| Compound | Symmetry | System | Functional | Specific surface energy [J/m²] |
|---|---|---|---|---|
| BaMn(AsO4)F2 | P21/c | (201) surface | ML-r²SCAN+U | 0.60 |
| RbRu(CN)3 (110) | Fm-3m | - | ML-r²SCAN+rVV10 | 0.99 |
| LaCu2In | Fm-3m | (110) surface | ML-PBEsol | 1.00 |
| V2O5 (11-20) | P321 | - | ML-r2SCAN | 0.32 |
| Sm2CuBiC2 (041) | Cmcm | - | ML-r²SCAN+rVV10 | 1.07 |
| C20H30Se (20-1) | C2 | - | ML-r2SCAN | 0.03 |
| MgAuCa | P-62m | (11-21) surface | ML-r²SCAN+rVV10 | 0.90 |
| CaMg7O8 (110) | Fm-3m | - | ML-r2SCAN | 1.83 |